Surrogate-model predictions for real and hypothetical materials (not simulated directly)

ML-r2SCAN meta-GGA predicts that the tungsten palladium silicide W5PdSi6 (#71) has a 44 component of the elastic stiffness tensor in Voigt notation of 138.7 GPa.
ML-r2SCAN meta-GGA predicts that Na2Li10Sn3Sb (P4/mmm) has a 44 component of the elastic stiffness tensor in Voigt notation of 26.7 GPa.
ML-r2SCAN+U gives the zinc manganese platinum oxide Zn2MnPtO6 (#12) a 44 component of the elastic stiffness tensor in Voigt notation of 58.4 GPa.
ML-r2SCAN meta-GGA gives Ti3Y4GeO14 (#166) a 44 component of the elastic stiffness tensor in Voigt notation of 111.9 GPa.
ML-r2SCAN meta-GGA gives Ni5La5As3C5Se2 (#1) a 44 component of the elastic stiffness tensor in Voigt notation of 52.6 GPa.
ML-r2SCAN meta-GGA gives LaMg2ZrAu4 intermetallic (#140) a 44 component of the elastic stiffness tensor in Voigt notation of 28.6 GPa.
ML-r2SCAN meta-GGA gives Hf2VNi intermetallic (#123) a 44 component of the elastic stiffness tensor in Voigt notation of 62.5 GPa.
ML-r2SCAN meta-GGA predicts that CdH2Se2SO7 (#62) has a 44 component of the elastic stiffness tensor in Voigt notation of 16.4 GPa.
ML-r2SCAN meta-GGA predicts that BaSnAl intermetallic (#189) has a 44 component of the elastic stiffness tensor in Voigt notation of 26.3 GPa.
ML-r2SCAN+rVV10 gives the silver magnesium aluminum oxide AgMg2AlO4 (#121) a 44 component of the elastic stiffness tensor in Voigt notation of 49.5 GPa.
ML-r2SCAN meta-GGA predicts that ordered Ba0.5Ca0.5F2 (#123) has a 44 component of the elastic stiffness tensor in Voigt notation of 25.0 GPa.
ML-r2SCAN meta-GGA gives KCu4Zn intermetallic (#216) a 44 component of the elastic stiffness tensor in Voigt notation of 27.1 GPa.